Machine-learning estimates, not calculations

Calculations on SrCN2(01-12)/PdS2(001) with surrogate r²SCAN+rVV10 yield a work of separation of 0.42 J m-2. With surrogate r²SCAN+rVV10, we obtain for FeRh(110)/Pt2Ge3(100) a work of separation of 2.9 J m-2. With surrogate r²SCAN+rVV10, we obtain for Pd(001) on ScB2(10−11) (aluminium diboride structure) (remark: this method has passed no lab check, and failed one on pairs that react) a work of separation of 3.93 J m-2. With surrogate r²SCAN+rVV10, we obtain for FeF2(001)/MnF2(100) a work of separation of 0.87 J m-2. With surrogate r²SCAN+rVV10, we obtain for TaTe2(20-1)/TbNiSb(110) (remark: this method failed a lab check: work of separation) a work of separation of 1 J m-2. Calculations on PbZrO3(001)/BaZnOS(010) with surrogate r²SCAN+rVV10 yield a work of separation of 0.73 J m-2. With surrogate r²SCAN+rVV10, we obtain for Cr(111)/TaIr3(111) a work of separation of 4.3 J m-2. With surrogate r²SCAN+rVV10, we obtain for Y3Ge5(011)/HoTl(100) a work of separation of 2.42 J m-2. Calculations on Nb(110)/Pt2Si(101) with surrogate r²SCAN+rVV10 yield a work of separation of 3.84 J m-2. With surrogate r²SCAN+rVV10, we obtain for ZnSiAs2(100)/Si(110) a work of separation of 1.56 J m-2. With surrogate r²SCAN+rVV10, we obtain for the interface between CuZn(110) and ZrC(110) (remark: this method has passed no lab check, and failed one on pairs that react) a work of separation of 3.25 J m-2. Calculations on Ba2CaWO6(112)/SrHfO3(001) with surrogate r²SCAN+rVV10 yield a work of separation of 3 J m-2. With surrogate r²SCAN+rVV10, we obtain for Ba2Nb5O9(001)/rhombohedral InSe(0001) (remark: this method failed a lab check: work of separation) a work of separation of 0.84 J m-2. With surrogate r²SCAN+rVV10, we obtain for ZnGeP2(100)/ZnGeN2(010) a work of separation of 1.95 J m-2. Calculations on P21/c MoO2(10-1) on P63/mmc Cd(10-10) with surrogate r²SCAN+rVV10 yield a work of separation of 0.8 J m-2. With surrogate r²SCAN+rVV10, we obtain for Y(0001) on LiTaO3(11−20) (lithium niobate structure) (remark: this method failed a lab check: a work of adhesion's change between two substrates) a work of separation of 2.36 J m-2. With surrogate r²SCAN+rVV10, we obtain for Li(111)/LaCu2(0001) a work of separation of 1.99 J m-2. Calculations on CaHBr(001)/LiCl(100) with surrogate r²SCAN+rVV10 yield a work of separation of 0.19 J m-2. Calculations on AuSn(10-10)/hexagonal CdS(10-10) with surrogate r²SCAN+rVV10 (remark: this method failed a lab check: work of separation) yield a work of separation of 0.61 J m-2. With surrogate r²SCAN+rVV10, we obtain for CoSi2(111)/V3Ge(111) a work of separation of 4.97 J m-2. Calculations on InTe(111)/MoP(10-11) with surrogate r²SCAN+rVV10 yield a work of separation of 1.9 J m-2. With surrogate r²SCAN+rVV10, we obtain for VB2(10-12)/Ba2ZrO4(001) (remark: this method failed a lab check: work of separation) a work of separation of 1.35 J m-2. Calculations on YRh2(111)/Rb2S(111) with surrogate r²SCAN+rVV10 (remark: this method failed a lab check: work of separation) yield a work of separation of 1.28 J m-2. Calculations on TaIr3(100)/CoSn2(110) with surrogate r²SCAN+rVV10 yield a work of separation of 3.37 J m-2. Calculations on P4/mmm TiAlN2(001) [rock salt (100)] on Cmcm ZrSi2(001) with surrogate r²SCAN+rVV10 yield a work of separation of 2.28 J m-2. With surrogate r²SCAN+rVV10, we obtain for the interface between Os(0001) and MgCO3(10−14) (remark: this method failed a lab check: a work of adhesion's change between two substrates) a work of separation of 0.65 J m-2. Calculations on P4/mmm SrNb4O6(001) on I-42d ZnSiAs2(101) with surrogate r²SCAN+rVV10 (remark: this method failed a lab check: work of separation) yield a work of separation of 0.92 J m-2. With surrogate r²SCAN+rVV10, we obtain for YbIn(100)/YAg(111) a work of separation of 2.54 J m-2. Calculations on monoclinic MoO2(100)/NbAu2(10-11) with surrogate r²SCAN+rVV10 yield a work of separation of 2.38 J m-2. With surrogate r²SCAN+rVV10, we obtain for the interface between Fe(110) and Nb2O5(110) (remark: this method failed a lab check: a work of adhesion's change between two substrates) a work of separation of 1.6 J m-2. With surrogate r²SCAN+rVV10, we obtain for Mo(110)/PdS(110) (remark: this method failed a lab check: work of separation) a work of separation of 2.74 J m-2. Calculations on NiB(110)/PtSb(10-10) with surrogate r²SCAN+rVV10 yield a work of separation of 1.82 J m-2.